At the ML-r²SCAN+rVV10 with HSE06 band edges level, ML MoSi2N4 on a Ru (10-10) electrode (remark: this method failed a lab check) shows a Schottky barrier to the conduction band of 0.13 eV.
At the ML-r²SCAN+U level, Cs2RhPtO6 (space group R-3m) shows a bulk modulus B0 of 49.7 GPa.